At the ML-r2SCAN level, La$_2$Pt$_6$Sn (C2/m, monoclinic) shows a resistivity ρ at 300 K of 35.9 μΩ cm.
At the ML-r²SCAN+rVV10 level, a neutral S vacancy (VS) in CaTcS (Cmcm, orthorhombic) (S-rich limit) shows a formation energy E$_f$ of 4.51 eV.
According to an ML model of a dielectric-dependent hybrid + SOC, SrSn0.25Ti0.75O3/PbTiO3 on SrTiO3(001) (remark: this method failed a lab check) has a VBO (SrSn$_{0.25}$Ti$_{0.75}$O$_3$ − PbTiO$_3$) of -1.23 eV.
At the ML-r²SCAN+rVV10 level, CdBSbS (R3m, rhombohedral) (calculated at 300 K) shows a phonon thermal conductivity of the isotopically pure crystal of 16.6 W/(m·K).
At the ML-r2SCAN level, YLu$_2$Mg$_8$Sc$_3$Au$_4$ (F-43m, cubic) shows a B$_0$ of 67 GPa.
According to ML-HSE06 + SOC, the InP–AlAs$_{0.3125}$Sb$_{0.6875}$ heterointerface (substrate: InP(110)) (remark: this method failed a lab check) has a CBO (AlAs$_{0.3125}$Sb$_{0.6875}$ − InP) of 0.49 eV.
At the ML-r2SCAN level, LuZr$_4$Ni$_2$B$_3$ (P6$_3$mc, hexagonal) shows a modulus of rigidity (G) of 66 GPa.
According to ML-r²SCAN+rVV10 with HSE06 band edges, a Zn vacancy (VZn) in ordered Cd$_{0.5}$Zn$_{0.5}$Se (Pmn2$_1$, orthorhombic) (in the growth limit that most favours this defect) (remark: further charges may be stable) has a formation energy (E$_F$ = E$_g$/2) of 1.22 eV.
At the ML-HSE06 level, S-site F (FS) in ordered ZnSe$_{0.25}$S$_{0.75}$ (P-43m, cubic) (remark: further charges may be stable) shows a charge-state transition level (0/+1) referenced to the VBM of 2.55 eV.
At the ML-r2SCAN level, a neutral N vacancy (VN) in Ti$_3$Zr$_2$Mo$_3$N$_8$ (Im-3m, cubic) (N-rich limit) shows a formation energy E$_f$ of -0.11 eV.
At the ML-r2SCAN level, Sr3Ca3PtAuN2 (Pm-3m) shows a predicted bandgap of 0.00 eV.
At the ML-HSEsol level, RbLa2NaW4O16 (P1) shows a predicted bandgap of 5.10 eV.
At the ML-r2SCAN level, glassy Y-Si-Al-O-N (cation ratio Y:Si:Al = 48:39:13, N/(N+O) = 0.3) (remark: a learned potential made the glass) shows a predicted E$_g$ including tail states of 3.45 eV.
According to ML-r²SCAN+rVV10, glassy tungsten silicon calcium oxide (Si/(W+Si+Ca) = 0.1, Ca/(W+Si+Ca) = 0.08) (remark: a learned potential made the glass) has a mass density of 5.05 g cm⁻³.
At the ML-r²SCAN+U level, SrMoO4 (I41/a) shows a static dielectric constant κ of 9.4.
At the ML-DD-RSH-CAM level, S vacancy in AgScS2 (Fd-3m) (remark: further charges may be stable) shows a charge-state transition level (−1/0) referenced to the VBM of 2.08 eV.
According to ML-r²SCAN+rVV10, ScInTe$_3$(010) (Cmc2$_1$, orthorhombic) (from the bulk band edges) has a valence band maximum below the vacuum level of 5.32 eV.
According to ML-r²SCAN+rVV10, the 1L-antimonene/Td-WTe$_2$ interface has an unrelaxed work of adhesion of 0.23 J/m².
At the ML-PBEsol level, EuNb2In8Fe2 (P4mm) shows a resistivity ρ at 300 K of 57 μΩ cm.
According to ML-r²SCAN+rVV10, Zr (0001) in contact with B-terminated CuAl2-structured Mo$_2$B (001) (remark: this method failed a lab check) has a work of separation of 4.74 J/m².
According to ML-r²SCAN+U, one nickel and one phosphorus atom with their lattice sites swapped in Ni$_2$P$_2$O$_7$ (P2$_1$/c, monoclinic) (charge: 0) has a close anti-site pair energy of 4.31 eV.
According to an ML model of a learned potential, glassy Ge–As–Te–Se (16 at.% Ge, 20 at.% As, 30 at.% Te and 34 at.% Se) has a mass density of 4.66 g cm⁻³.
According to ML-r²SCAN+rVV10, a film of InP (110) on Zr$_3$AlN (001) (remark: this method failed a lab check) has a work of separation of 2.31 J/m².
According to ML-r²SCAN+rVV10, Tl$_3$SbCl$_6$ (P2$_1$/c, monoclinic) has a predicted bandgap of 2.45 eV.
At the ML-r2SCAN level, SrCa$_8$As$_6$RuPt (Cm, monoclinic) shows a B$_0$ of 49.5 GPa.
At the ML-r2SCAN level, Y$_3$Ta$_{10}$ZnIr$_2$W$_2$(102) (P4/mmm, tetragonal) shows a work function of 3.80 eV.
At the ML-RPBE level, La$_3$Ni$_4$(103) (Immm, orthorhombic) shows an energy of carbon adsorption with the revised Perdew–Burke–Ernzerhof (RPBE) functional of 1.94 eV.
At the ML-r²SCAN with HSE06's shift level, glassy LaSiHfO$_x$ (La:Si:Hf = 54:28:18) (remark: a learned potential made the glass; this method failed a lab check) shows a predicted Tauc gap energy E$_T$ of 5.76 eV.
According to ML-r²SCAN+rVV10, Mo (110) in contact with Pb-terminated tetragonal perovskite-structured PbTiO$_3$ (100) (remark: this method failed a lab check) has a work of separation of 1.28 J/m².
At the ML-r²SCAN+rVV10 with HSE06 band edges level, the 1L-Sb$_2$Te$_3$/CoSi$_2$ (110) interface (remark: this method failed a lab check) shows an n-type barrier height of -0.12 eV.
According to ML-r²SCAN+U, Cu$_3$PO$_4$ (P-43n, cubic) has an effective hole mass of 5.1 mₑ.
According to ML-r2SCAN, Sr at infinite dilution in Sn (Fd-3m, cubic) has a solution energy E$_{sol}$ (elemental solute reference) of -0.03 eV.